Estimates, from a fitted model

For each compound: ML-estimated microhardness [GPa]; ML-estimated shear modulus [GPa]; ML-estimated energy of formation [eV/atom]
MgB2Mo3: 13 132 -0.34
Pt0.9667Ga0.2In0.1333: 2.9 73 -0.43
Eu3SbN: 3.3 36.9 -1.29
SiRu3: 8 118 -0.27
GaIr2Ca2: 5.3 38.9 -0.57
Gd0.8Ti0.2: 1.0 23.5 -0.07
Sc0.6Yb0.4BO3: 10 73 -3.36
Ni4Cs2O3: 4.3 18.5 -0.98
Ge2Ru5: 7.2 91 -0.11
Hf0.16Al0.84N: 17 112 -1.68
Mn0.95Fe0.05TiO3: 6.3 70 -2.82
Sc5Ga3O12: 12 84 -3.32
Fe5In3O12: 10 67 -1.77
B2Pd15: 3.2 51 -0.14
Mn0.6Nb0.4C: 20 156 -0.30
Lu2Sr3O6: 6.4 57 -3.43